These calculated values have been blurred a little, so none is exact

- LaAlO3 (R-3c), Ag migration by the interstitial mechanism, rhombohedral, charge +2, unpaired electrons: 1: approximate HSE06 migration barrier for 3D percolation 1.38 eV
- Al2O3 (C2/m), Cl migration by the interstitial mechanism, θ-phase, charge -1: approximate r²SCAN migration barrier along [0 1 0] 0.67 eV
- BAs (F-43m), Ti migration by the interstitial mechanism, zinc-blende, charge 0, unpaired electrons: 2: approximate HSE06 migration barrier for 3D percolation 2.53 eV
- GeO2 (P4_2/mnm, tetragonal), vacancy-mediated In diffusion on the Ge sublattice, rutile, -5 charge state: approximate r²SCAN (remark: The guest and the vacancy have formal charges of one sign, so they may repel, and be kept together only by the definition) migration barrier along [1 -1 0] 3.01 eV
- ZrSiO4 (I4_1/amd, tetragonal), Al interstitial migration, zircon-type, +3 charge state: approximate r²SCAN migration barrier along [0 0 1] 0.76 eV
- SiC (P6_3mc, hexagonal), vacancy-mediated As diffusion on the Si sublattice, 4H, +1 charge state: approximate r²SCAN (remark: The program warned of excitonic_instability at the lowest form or on the highest hop, so an electronic state may not be the lowest; At the highest saddle the closed shell isn't the lowest electronic state; If the spin changes on the way, to 2 unpaired electrons, the barrier in r2SCAN could be as low as 5.51 eV) energy barrier for migration in at least the [1 2 0] direction 6.56 eV
- SrTiO3 (I4/mcm), Sb migration by the interstitial mechanism, tetragonal, charge +3: approximate r²SCAN (remark: At the highest saddle the closed shell isn't the lowest electronic state) migration barrier for 3D percolation 2.3 eV
- YOF (R-3m), Pt migration by the interstitial mechanism, rhombohedral, charge 0: approximate HSE06 migration energy in the (0 0 1) plane 1.31 eV
- Sc2O3 (Ia-3, cubic), Cr interstitial migration, bixbyite, +3 charge state, unpaired electrons: 3: approximate r²SCAN (remark: r2SCAN's barrier changed by -0.40 eV from the smaller supercell to the larger, so it may not be converged in the cell's size) migration barrier for 3D percolation 2.5 eV
- Y2O3 (Ia-3, cubic), P interstitial migration, bixbyite, -1 charge state: approximate r²SCAN migration barrier for 3D percolation 1.18 eV
- GaAs (F-43m, cubic), Br interstitial migration, zinc-blende, -1 charge state: approximate r²SCAN migration barrier for 3D percolation 0.44 eV
- BeO (P63mc), Ti migration by the vacancy mechanism, wurtzite, on Be's site, paired with a vacancy of Be, charge 0: approximate r²SCAN migration energy in the (0 0 1) plane 2.02 eV
- MgO (Fm-3m, cubic), Zn interstitial migration, rock-salt, neutral: approximate r²SCAN migration barrier for 3D percolation 0.59 eV